{"compound": "film of Be5Au on Si(001)", "method": "ML-DFT (r2SCAN)", "interface energy [J/m²]": 1.10}
{"compound": "monoclinic S2Sc5Se6", "space_group": "P21", "method": "ML-hybrid DFT (HSE06)", "estimated band gap [eV]": 0.51}
{"compound": "orthorhombic Ni2Te2Ti", "space_group": "Pnma", "system": "neutral titanium vacancy, Ti-rich limit", "method": "ML-DFT (r2SCAN)", "formation energy [eV]": 3.10}
{"compound": "orthorhombic BiNbSi", "space_group": "Cmcm", "system": "(Bi_Si + Si_Bi) defect complex, charge: 0", "method": "ML-DFT (r2SCAN)", "energy to exchange two nearby atoms [eV]": 2.44}
{"compound": "ZnSe/GaP on Si0.75Ge0.25(001)", "method": "ML-HSE06 + SOC", "remark": "this method failed a lab check", "electron barrier from the first layer into the second [eV]": 0.05}
{"compound": "Ho2C2Te", "space_group": "C2/m", "system": "(20-1) surface", "method": "ML-DFT (r2SCAN)", "surface energy [J/m2]": 0.64}
{"compound": "β-Al1.5Ga0.5O3/β-Al1.25Ga0.75O3 on β-Ga2O3(001)", "method": "an ML model of a dielectric-dependent hybrid + SOC", "remark": "this method failed a lab check", "hole barrier from the first layer into the second [eV]": -0.08}
{"compound": "tetragonal Ba10O19Re3RhTb3", "space_group": "P42/mmc", "method": "ML-DFT (r2SCAN)", "bulk modulus [GPa]": 116}
{"compound": "tetragonal C3H10Br3PdN", "space_group": "P-421m", "method": "ML-r²SCAN+rVV10", "electron effective mass [m_e]": 1.53}
{"compound": "Dy3Co3Cu", "space_group": "Cmcm", "method": "ML-DFT (r2SCAN)", "plasma frequency [eV]": 2.23}
{"compound": "monoclinic NbO6TaZn(001) surface", "space_group": "Cm", "method": "ML-DFT (r2SCAN)", "adsorption energy of H2O by r2SCAN [eV]": -1.02}
{"compound": "orthorhombic BCsLi2S3", "space_group": "Pnma", "system": "cesium vacancy", "method": "ML-hybrid DFT (HSE06)", "remark": "further charges may be stable", "transition level above valence band (0/-1) [eV]": 0.54}
{"compound": "triclinic Al3La6O25V3Zn4", "space_group": "P-1", "method": "ML-DFT (r2SCAN)", "static dielectric constant": 26.0}
{"compound": "cubic GePtTi", "space_group": "F-43m", "system": "boron at the germanium position", "method": "ML-r²SCAN with HSE06 band edges", "remark": "further charges may be stable", "transition level above valence band (0/-1) [eV]": 0.07}
{"compound": "GaSb/In0.25Ga0.75Sb on InP(001)", "method": "ML-HSE06 + SOC", "remark": "this method failed a lab check", "hole barrier from the first layer into the second [eV]": -0.10}
{"compound": "amorphous Zr49La33Hf9Ta9 oxide", "method": "ML-DFT (r2SCAN)", "remark": "a learned potential made the glass", "static dielectric constant": 23.7}
{"compound": "monoclinic Ca2N8Zr5", "space_group": "Cm", "method": "ML-DFT (r2SCAN)", "estimated band gap [eV]": 1.18}
{"compound": "S39Te36Ga17Al8 glass", "method": "ML-r²SCAN+rVV10", "remark": "a learned potential made the glass", "density [g/cm³]": 4.30}
{"compound": "amorphous As81Mg19 oxide", "method": "ML-DFT (r2SCAN)", "remark": "a learned potential made the glass", "estimated gap with tail states [eV]": 3.20}
{"compound": "KTa0.5Nb0.5O3/La0.5Bi0.5AlO3 on AgTa0.75Nb0.25O3(001)", "method": "an ML model of a dielectric-dependent hybrid + SOC", "remark": "this method failed a lab check", "electron barrier from the first layer into the second [eV]": 1.19}
{"compound": "hexagonal Ti(0001) on a rhombohedral B6P(10-11) substrate", "method": "ML-r²SCAN+rVV10 with HSE06 band edges", "remark": "this method failed a lab check", "electron barrier [eV]": 1.09}
{"compound": "Pt2B3", "space_group": "P63/mmc", "system": "(0001) surface", "method": "ML-DFT (PBEsol)", "work function [eV]": 4.89}
{"compound": "Mg2ZnN2", "space_group": "P63/mmc", "method": "ML-DFT (r2SCAN)", "static dielectric constant": 13.9}
{"compound": "orthorhombic Ge3Mg4S8Se", "space_group": "Fdd2", "method": "ML-r²SCAN+rVV10", "estimated band gap [eV]": 2.11}
{"compound": "orthorhombic Ba4S2Zn", "space_group": "Cmcm", "method": "ML-r²SCAN+rVV10", "shear modulus [GPa]": 11.9}
{"compound": "MgAlTe", "space_group": "P3m1", "system": "neutral Mg vacancy, Mg-rich", "method": "ML-r²SCAN+rVV10", "formation energy [eV]": 0.57}
{"compound": "orthorhombic CdNaP(011) surface", "space_group": "Pnma", "method": "ML-r²SCAN+rVV10", "surface energy [J/m2]": 0.66}
{"compound": "trigonal Pd25Sn9(10-12) surface", "space_group": "P-3", "method": "ML-DFT (r2SCAN)", "work function [eV]": 4.62}
{"compound": "monoclinic Cs3S11Ta2", "space_group": "P21/c", "method": "ML-DFT (r2SCAN)", "mean linear thermal expansion at 300 K [ppm/K]": 24.6}
{"compound": "V-terminated aluminium diboride-type VB2(0001)–Pt(001) interface", "method": "ML-r²SCAN+rVV10", "remark": "this method failed a lab check", "work of separation [J/m²]": 6.11}
{"compound": "InAs0.75Sb0.25/Al0.125Ga0.875As0.125Sb0.875 on InP(110)", "method": "ML-HSE06 + SOC", "remark": "this method failed a lab check", "electron barrier from the first layer into the second [eV]": 0.74}
{"compound": "Hf3Si2Ag12O16", "space_group": "P21", "method": "ML-DFT (r2SCAN)", "bulk modulus [GPa]": 100}